# Estimates from a network trained on simulations for materials that may not exist (not first-principles results)

We ran ML-r2SCAN meta-GGA on GeTi₂O (Cmmm, #65) and found that its unscreened plasma frequency ω_p from the r²SCAN functional is 4.00 eV.

We ran ML-r2SCAN meta-GGA on Hf₁₀WSb₅ (I422, #97) and found that its unscreened plasma frequency is 2.38 eV.